Estimates for ideal, clean interfaces

P6/mmm LaZn5(0001) on P3221 SiO2(10-10) / estimated r²SCAN+rVV10 (remark: this method failed a lab check: work of separation) / work of separation per unit area 2.71 J m⁻²
TiSi(110)/Sr2NI(10-14) stack / estimated r²SCAN+rVV10 (remark: this method failed a lab check: work of separation) / work of separation per unit area 1.02 J m⁻²
LiGa(110)/MoSi2(101) stack / estimated r²SCAN+rVV10 / work of separation per unit area 2.04 J m⁻²
NiAl(110)/YB-terminated aluminium diboride-structured YB2(11−21) interface / estimated r²SCAN+rVV10 (remark: this method has passed no lab check, and failed one on pairs that react) / interface separation energy 2.84 J m⁻²
TiN(100)/B6P(10-11) stack / estimated r²SCAN+rVV10 (remark: this method failed a lab check: work of separation) / work of separation per unit area 1.78 J m⁻²
KNiF3(100)/cubic C(100) stack / estimated r²SCAN+rVV10 / work of separation per unit area 1.72 J m⁻²
I4/mcm CuAl2(110) on P4/mmm Ca3BN3(110) / estimated r²SCAN+rVV10 (remark: this method failed a lab check: work of separation) / work of separation per unit area 1.9 J m⁻²
Pnma Ni2Ge(001) on I4/mmm TiH2(101) / estimated r²SCAN+rVV10 / work of separation per unit area 2.88 J m⁻²
NiS(11-20)/RbNdSe2(0001) stack / estimated r²SCAN+rVV10 (remark: this method failed a lab check: work of separation) / work of separation per unit area 0.45 J m⁻²
Lu(0001)/MoSi2(101) stack / estimated r²SCAN+rVV10 / work of separation per unit area 3.83 J m⁻²
HfSi(001)/NiSi(001) stack / estimated r²SCAN+rVV10 / work of separation per unit area 2.79 J m⁻²
La(001) on SnO2-ended BaSnO3(001) (cubic perovskite structure) / estimated r²SCAN+rVV10 (remark: this method failed a lab check: a work of adhesion's change between two substrates) / interface separation energy 2.74 J m⁻²